Q: What does ML-DD-RSH-CAM give for a missing O atom (V_O) in SrHfSiO5 (space group C2/c) (remark: further charges may be stable)?
A: The transition level above valence band (0/-1) is 7.35 eV.

Task: estimate the ML-r2SCAN+rVV10 result for amorphous 69.3HfO2–30.7Ta2O5 (mol%) (remark: a learned potential made the glass).
Answer: density 8.65 g/cm³

Q: What does ML-r2SCAN give for SiGe2O6 (space group P42/mnm)?
A: The static dielectric constant is 11.8.

Task: estimate the ML-r2SCAN+U result for the Na2LiCuF5 (100) surface (space group Ima2).
Answer: ionization energy 6.45 eV

Q: What does ML-r2SCAN with HSE06 band edges give for substitutional N on the Te site (N_Te) in Ho2PuCuSb2Te8 (space group Pm) (remark: further charges may be stable; 4f levels left out)?
A: The transition level above valence band (0/-1) is 0.02 eV.

Task: estimate the ML-r2SCAN+rVV10 result for the (100) surface of Rb3Al2Cu3S15 (space group Pna21) (from the bulk band edges).
Answer: ionization energy 4.70 eV

Q: What does ML-r2SCAN give for GdBi22Si6BO48 (space group Pm)?
A: The formation energy is -1.83 eV/atom.

Q: What does ML-r2SCAN with HSE06 band edges give for Co on Zn's site in ZnGaAsS (space group R3m) (remark: further charges may be stable)?
A: The transition level above valence band (0/-1) is 1.28 eV.

Task: estimate the ML-r2SCAN result for amorphous Sb29Ga10Se61 (remark: a learned potential made the glass).
Answer: static dielectric constant 24.3

Q: What does ML-r2SCAN give for a neutral missing Au atom (V_Au) in CaAu2P4 (space group Fddd) (Au-rich)?
A: The formation energy is 0.84 eV.

Q: What does ML-r2SCAN+rVV10 give for the Ag2PtSe2 (110) surface (space group Pbam)?
A: The surface energy is 0.65 J/m2.

Q: What does ML-r2SCAN give for the AgFe5 (331) surface (space group F-43m)?
A: The surface energy is 1.92 J/m2.

Task: estimate the ML-r2SCAN+rVV10 result for amorphous Si79Hf18Fe3 oxide (remark: a learned potential made the glass).
Answer: density 3.32 g/cm³

Task: estimate the ML-r2SCAN result for In2W2N3 (space group P-6m2).
Answer: estimated band gap 0.00 eV

Q: What does ML-DD-RSH-CAM give for Mg on La's site in BaLaBeO3F (space group C2/m) (remark: further charges may be stable)?
A: The transition level above valence band (0/-1) is 2.00 eV.

Task: estimate the ML-r2SCAN with HSE06's shift result for amorphous Ti69Nb31 oxide (remark: a learned potential made the glass; this method failed a lab check).
Answer: estimated Tauc gap 4.04 eV